{"compound": "Mn4Ga2Sn6Pt15(001) surface", "space_group": "Pnma, no. 62", "method": "ML-r2SCAN", "surface formation energy [J/m^2]": 1.1}
{"compound": "Ba2Sr3As3", "space_group": "P6_3/mcm, no. 193", "method": "ML-r²SCAN+rVV10", "unscreened plasma frequency [eV]": 0.7}
{"compound": "Rb3Bi4O12", "space_group": "Im-3, no. 204", "method": "ML-r²SCAN+rVV10", "ΔH_f [eV atom⁻¹]": -1.2}
{"compound": "C18H20Cu2I2N2O4Pb2(010) surface", "space_group": "P-1, no. 2", "system": "from the bulk band edges", "method": "ML-HSE06", "IP [eV]": 5.6}